# A fitted model's guesses for real and hypothetical materials

ML MoS2 in contact with Tl(0001) was studied in ML-r2SCAN+rVV10, where its rigid work of separation equals 0.50 J/m^2.

PaCr4C4 (I4/m) was studied in ML-r2SCAN, where its electrical resistivity at 300 K equals 73 micro-ohm cm.

Within ML-r2SCAN, In5As5Pt6 (P-3m1, trigonal) is found to have a plasma energy ħω_p of 3.76 eV.

CuPd(110) bonded to MgF2(110) (rutile structure) was studied in ML-r2SCAN+rVV10 with HSE06 band edges, where its barrier height ΦBn equals 3.24 eV.

Within ML-r2SCAN+rVV10, C14H8CuI6O2 (P-1, triclinic) is found to have a G of 5.4 GPa.

glassy aluminum boron magnesium tantalum oxynitride (Al0.55B0.25Mg0.1Ta0.1O1.371N0.119) was studied in ML-r2SCAN+rVV10 (remark: a learned potential made the glass), where its mass density ρm equals 3.68 g/cc.

Within ML-r2SCAN+D4, LuNi3B2(10-11) (P6/mmm, hexagonal) is found to have a work function φ of 3.98 eV.

Within ML-HSE06 + SOC, the GaP0.125As0.875/AlP interface, pseudomorphic on GaAs(001) (remark: this method failed a lab check) is found to have a valence band offset Ev(GaAs0.875P0.125) − Ev(AlP) of 0.89 eV.

Within ML-r2SCAN, Sr2Ag6Sn (Fm-3m, cubic) is found to have an estimated energy gap of 0.00 eV.

BaPrIO6 (P312) (at 300 K) was studied in ML-r2SCAN, where its κ_lat without phonon-isotope scattering equals 2.94 W/mK.

Within ML-r2SCAN+rVV10, hexagonal Ti(0001) on top of tetragonal WO3(001) (remark: this method failed a lab check) is found to have a W_sep of 3.89 J/m^2.

Within ML-r2SCAN+U, MnIn2HfO6 (R3, rhombohedral) (at a temperature of 300 K) is found to have a κ_lat without phonon-isotope scattering of 7.9 W/mK.

Within ML-r2SCAN+rVV10, ML BiOCl in contact with TaC(100) is found to have a rigid work of separation of 0.48 J/m^2.

C4H12O3Ge (P21/c, monoclinic) was studied in ML-r2SCAN+rVV10, where its effective mass of a hole (m*h) equals 10.2 m_0.

Within ML-r2SCAN, Cu2AuZn5 (Fmmm, orthorhombic) is found to have an electrical resistivity at 300 K of 6.4 micro-ohm cm.

CoMnPu2O6 (P21/c) was studied in ML-HSE06, where its electronic dielectric constant equals 5.79.

Within ML-r2SCAN, a dilute Zn solute in elemental manganese (Mn) (I-43m, cubic) is found to have an E_sol relative to the pure solute element of -0.31 eV.

SrRhGe2 (Cmcm, orthorhombic) was studied in ML-r2SCAN, where its bulk elastic modulus equals 80 GPa.

Within ML-r2SCAN, CsKNaPO4 (P213, cubic) is found to have an electronic contribution to the dielectric constant from r2SCAN of 2.45.

Within an ML model of a learned potential, glassy silicon yttrium strontium oxynitride (Si0.6Y0.28Sr0.12O0.907N0.556) is found to have a ρ_mass of 3.73 g/cc.

Sc8CP3S4 (Imm2, orthorhombic) was studied in ML-HSE06, where its estimated energy gap equals 0.00 eV.

Fr2SrSi2O6 (P21, monoclinic) was studied in ML-HSE06, where its electronic dielectric constant equals 2.70.

RuSb/InAlP2(001) was studied in ML-r2SCAN, where its γ_int equals 0.67 J/m^2.

Within ML-HSE06 + SOC, the Ga0.875In0.125As/In0.375Al0.625As0.875P0.125 interface, pseudomorphic on Si(001) (remark: this method failed a lab check) is found to have a valence band offset Ev(In0.125Ga0.875As) − Ev(In0.375Al0.625As0.875P0.125) of 0.31 eV.